A fitted model's guesses for known or invented materials (not calculations).

| formula | symmetry | theory | remark | result |
|---|---|---|---|---|
| amorphous Si88Ti6Al6 oxide | - | ML-HSE06 | a learned potential made the glass | predicted gap with tail states 5.16 eV |
| Hg0.125Zn0.875Se0.9375Te0.0625/ZnS on Ge(110) | - | ML-HSE06+SOC | this method failed a lab check | CBO (second layer − the first layer) 0.25 eV |
| Rh2Ir3CoGa2Nb2 | P-4m2, #115 | ML-r2SCAN | - | G-modulus 85 GPa |
| amorphous SrSiAlOx (Sr:Si:Al = 87:8:5) | - | ML-r²SCAN with HSE06's shift | a learned potential made the glass; this method failed a lab check | predicted optical gap E_opt from Tauc extrapolation 4.01 eV |